- Er2SrSe4 (#62): ML-r2SCAN+rVV10 longitudinal sound speed 3.91 km/s